The numbers that follow are not calculations or measurements: all are machine-learned estimates of what the specified method would give. Some random noise has been added.

Density functional theory with ML-predicted r2SCAN+rVV10 puts the relaxed film-substrate work of separation for Rh(111) on rock salt-type MgO(110) with 2.4 atoms of H per square nanometre trapped beneath the film (remark: this method failed a lab check: a work of adhesion's change between two substrates) at 1.86 J/m2.
For a single Li interstitial at the junction of ScSi and Si(111) (remark: an idealized interface), the interfacial segregation energy (energy at the preferred interface site, taking the semiconductor interior as zero) expected from ML-predicted r2SCAN is 0.28 eV.
The ML-predicted HSE06 data give the association energy (energy released on pairing, with all species neutral) for SiGe, ordered as zinc blende (the real alloy is random) containing the Co-on-Ge substitution and the Na-on-Si substitution as nearest neighbours as about 1.6 eV.
At the ML-predicted r2SCAN level, the work of separation for the AgMg(110)/aluminium diboride-type ScB2(10-11) junction incorporating a sheet density of 4.8e14 Cr atoms per cm² (remark: not checked against measurements) is 2.1 J/m².
Based on ML-predicted HSE06, the neutral-pair binding energy for one Co atom in an interstitial position next to Bi on the O sublattice in Si2N2O (Cmc21) is estimated at 4.36 eV.
For substitutional Bi on the Si site at the boundary between Si(001) and a film of amorphous In0.9P0.1O1.6 (remark: an idealized interface; a learned potential made the glass), ML-predicted r2SCAN gives the best-site segregation energy (interface minus semiconductor interior) as -0.4 eV.
Checked the ML-predicted HSE06 cluster binding energy (isolated neutral vacancy and dopants minus the neutral cluster) for a vacancy with three Bi and one Sn on neighbouring lattice sites in germanium and got 4.9 eV.
For Mg occupying one Si site at the boundary between Si(110) and a film of Ta (remark: an idealized interface), ML-predicted r2SCAN gives the segregation energy (minimum dopant energy over interface sites minus its energy within the semiconductor) as -2.2 eV.
For the Au(001)/Pd2Si(0001) (Fe2P structure) stack with 8.3 atoms of C per square nanometre between the layers (remark: this method has passed no lab check, and failed one on pairs that react), the work of adhesion (energy per area to part the interface into relaxed surfaces, leaving the impurity where the energy is lower) expected from ML-predicted r2SCAN+rVV10 is 1.2 J/m².
